Machine-learning estimates, not calculations

Q: What does ML-estimated r2SCAN+rVV10 give for P63/mmc VP(10-10) on Pm-3m BaMoO3(100)?
A: The work of separation per unit area is 1.64 J/m2.

Task: estimate the ML-estimated r2SCAN+rVV10 result for SrCl2(111) [Fm-3m] covered by GaSe(0001) [P6_3/mmc].
Answer: work of separation per unit area 0.18 J/m2

Task: estimate the ML-estimated r2SCAN+rVV10 result for Bi2O2Se(112) [I4/mmm] covered by Hf2Ge(101) [I4/mcm] (remark: this method failed a lab check: work of separation).
Answer: work of separation per unit area 2.1 J/m2

Q: What does ML-estimated r2SCAN+rVV10 give for P-3m1 Sb2Te(0001) on Pm-3m RuAl(111)?
A: The work of separation per unit area is 3.42 J/m2.

Task: estimate the ML-estimated r2SCAN+rVV10 result for P-62m Pd2Si(10-10) on Pnma Ni2Si(101).
Answer: work of separation per unit area 3.27 J/m2

Task: estimate the ML-estimated r2SCAN+rVV10 result for CaHCl(001) [P4/nmm] covered by NdPt2(110) [Fd-3m] (remark: this method failed a lab check: work of separation).
Answer: work of separation per unit area 0.5 J/m2

Q: What does ML-estimated r2SCAN+rVV10 give for a film of Hf(0001) on Sr-terminated SrHfO3(010) (remark: this method failed a lab check: a work of adhesion's change between two substrates)?
A: The interface separation energy is 1.41 J/m2.

Q: What does ML-estimated r2SCAN+rVV10 give for RuSb2(101) [Pnnm] covered by KHoS2(0001) [R-3m]?
A: The work of separation per unit area is 0.34 J/m2.

Task: estimate the ML-estimated r2SCAN+rVV10 result for V2B3(111) [Cmcm] covered by LaGa2(0001) [P6/mmm].
Answer: work of separation per unit area 2.74 J/m2

Q: What does ML-estimated r2SCAN+rVV10 give for RbO(011) [Immm] covered by Ta5Ge3(101) [I4/mcm] (remark: this method failed a lab check: work of separation)?
A: The work of separation per unit area is 0.83 J/m2.

Q: What does ML-estimated r2SCAN+rVV10 give for MgO(100) [Fm-3m] covered by AlAs(100) [F-43m]?
A: The work of separation per unit area is 0.94 J/m2.

Q: What does ML-estimated r2SCAN+rVV10 give for Fm-3m YP(100) on P63/mmc SrAgP(10-10) (remark: this method failed a lab check: work of separation)?
A: The work of separation per unit area is 0.67 J/m2.

Task: estimate the ML-estimated r2SCAN+rVV10 result for Sr2B2O5(001) [P2_1/c] covered by Lu2WO6(001) [P2/c].
Answer: work of separation per unit area 2.18 J/m2

Q: What does ML-estimated r2SCAN+rVV10 give for I4/mmm ZrAl3(001) on P63/mmc WS2(0001) (remark: this method failed a lab check: work of separation)?
A: The work of separation per unit area is 0.59 J/m2.

Task: estimate the ML-estimated r2SCAN+rVV10 result for SrTiO3(110) [Pm-3m] covered by MnIr(110) [P4/mmm] (remark: this method failed a lab check: work of separation).
Answer: work of separation per unit area 1.52 J/m2

Task: estimate the ML-estimated r2SCAN+rVV10 result for CoAl(100) [Pm-3m] covered by Pd7Se4(100) [P2_12_12].
Answer: work of separation per unit area 3.63 J/m2

Q: What does ML-estimated r2SCAN+rVV10 give for Ir(001) on ZrC(110) (rock salt structure) (remark: this method has passed no lab check, and failed one on pairs that react)?
A: The interface separation energy is 5.42 J/m2.

Task: estimate the ML-estimated r2SCAN+rVV10 result for NdCd(100) [Pm-3m] covered by TaGe2(10-10) [P6_222].
Answer: work of separation per unit area 2.96 J/m2

Task: estimate the ML-estimated r2SCAN+rVV10 result for RbLaSe2(0001) [R-3m] covered by Ti4O5(101) [I4/m] (remark: this method failed a lab check: work of separation).
Answer: work of separation per unit area 0.25 J/m2

Task: estimate the ML-estimated r2SCAN+rVV10 result for Ir(110) [Fm-3m] covered by Hf5Al3N(10-10) [P6_3/mcm].
Answer: work of separation per unit area 5.45 J/m2

Task: estimate the ML-estimated r2SCAN+rVV10 result for Zr3Al3C5(0001) [P6_3/mmc] covered by SrAg5(10-10) [P6/mmm].
Answer: work of separation per unit area 2.03 J/m2

Q: What does ML-estimated r2SCAN+rVV10 give for Ba2ZrS4(001) [I4/mmm] covered by LuMg(100) [Pm-3m] (remark: this method failed a lab check: work of separation)?
A: The work of separation per unit area is 1.26 J/m2.

Task: estimate the ML-estimated r2SCAN+rVV10 result for WC(10-11) [P-6m2] covered by ZrSi2(010) [Cmcm].
Answer: work of separation per unit area 4.88 J/m2

Q: What does ML-estimated r2SCAN+rVV10 give for Cmcm CaAg(010) on R-3m PdCoO2(0001)?
A: The work of separation per unit area is 4.08 J/m2.

Q: What does ML-estimated r2SCAN+rVV10 give for AlInP2(112) [P-4m2] [zincblende (110)] covered by Sb2S3(100) [Pnma]?
A: The work of separation per unit area is 0.43 J/m2.

Task: estimate the ML-estimated r2SCAN+rVV10 result for a film of Cr(110) on Y2SiO5(−111) (remark: this method failed a lab check: a work of adhesion's change between two substrates).
Answer: interface separation energy 1.64 J/m2

Task: estimate the ML-estimated r2SCAN+rVV10 result for SrCN2(01-12) [R-3m] covered by Ba2PbO4(001) [I4/mmm].
Answer: work of separation per unit area 0.61 J/m2

Task: estimate the ML-estimated r2SCAN+rVV10 result for Na(110) [Im-3m] covered by YSi2(11-20) [P6/mmm].
Answer: work of separation per unit area 0.9 J/m2

Q: What does ML-estimated r2SCAN+rVV10 give for Ti2O(0001) [P-3m1] covered by TiAlN2(001) [P4/mmm] [rock salt (100)]?
A: The work of separation per unit area is 3.47 J/m2.

Task: estimate the ML-estimated r2SCAN+rVV10 result for Cmcm Hf3AlN(021) on Cmcm ScGe(111).
Answer: work of separation per unit area 2.7 J/m2

Q: What does ML-estimated r2SCAN+rVV10 give for CaAl4O7(100) [C2/c] covered by FePt(100) [P4/mmm] (remark: this method failed a lab check: work of separation)?
A: The work of separation per unit area is 1.16 J/m2.

Task: estimate the ML-estimated r2SCAN+rVV10 result for Cd2GeAs4(100) [Pnma] covered by TaIrTe4(001) [Pmn2_1] (remark: this method failed a lab check: work of separation).
Answer: work of separation per unit area 0.48 J/m2